compound & symmetry & system & theory & remark & result \\
\hline
(H3O)LiTeO4 & No. 85 & - & ML-r2SCAN meta-GGA & - & mean electron effective mass 0.79 electron masses \\
LuBiO3 & No. 15 & Ge-on-Bi substitution, in the growth limit that most favours this defect & ML-r²SCAN with HSE06 band edges & further charges may be stable & formation energy with Fermi level in mid gap 1.60 eV \\
bilayer PdTe & - & - & ML-r²SCAN+rVV10 & this method failed a lab check & work of separation 0.761 J/m² \\
AlVO4 & No. 35 & - & ML-r2SCAN meta-GGA & - & predicted band gap 1.49 eV \\
Zn0.02Te0.93Se0.05 glass & - & - & ML-r²SCAN+rVV10 & a learned potential made the glass & density 5.70 g/cm³ \\
a-Dy0.9Si0.1O1.33N0.15 in contact with 4H-SiC & - & - & ML-r²SCAN with hybrid band edges & a learned potential made the glass; this method failed a lab check; 4f levels left out & electron barrier 0.27 eV \\
Li2Mg4BiSbSe2 & Cm & - & ML-r²SCAN+rVV10 & - & bulk modulus 38.4 GPa \\
ZnFeTi(VO4)3 & No. 161 & - & ML-r²SCAN+U and HSE06 & - & electronic permittivity 4.48 \\
Sr2Ni3Ge2 & No. 51 & (102) surface plane & ML-r2SCAN meta-GGA & - & work function 3.11 eV \\
a-B0.8Ga0.2O1.5 in contact with 4H-SiC & - & - & ML-r²SCAN with hybrid band edges & a learned potential made the glass; this method failed a lab check & electron barrier 2.15 eV \\
In0.73Zn0.15W0.07Sn0.05O1.555 glass & - & - & ML-r²SCAN+rVV10 & a learned potential made the glass & formation energy -1.80 eV/atom \\
GaZn/a-HfO2 & - & - & ML-r2SCAN meta-GGA & a learned potential made the glass & unrelaxed work of separation 0.89 J/m² \\